Output of a DFT surrogate.

[ML-r2SCAN with HSE06 band edges] Zr3Ir/zinc selenide (001) Schottky contact (remark: this method failed a lab check): Schottky barrier to the conduction band = 0.90 eV
[ML-r2SCAN with HSE06 band edges] tungsten diboride/6H-SiC(0001) Schottky contact (remark: this method failed a lab check): Schottky barrier to the conduction band = 0.69 eV
[ML-r2SCAN with HSE06 band edges] Ta2AlC/gallium arsenide (001) Schottky contact (remark: this method failed a lab check): Schottky barrier to the conduction band = 0.40 eV
[ML-r2SCAN with HSE06 band edges] zirconium disilicide/aluminum nitride (0001) Schottky contact (remark: this method failed a lab check): Schottky barrier to the conduction band = 2.48 eV